Calculated results with some random noise added

monoclinic HfO2, vacancy on the O sublattice as a nearest neighbour of substitutional La on the Hf site by approximate HSE06 → binding energy for all-neutral constituents 3.95 eV
wurtzite GaN (space group P63mc), C_N-Zn_Ga pair by approximate HSE06 → position of the +4/-1 level above the VBM 1.11 eV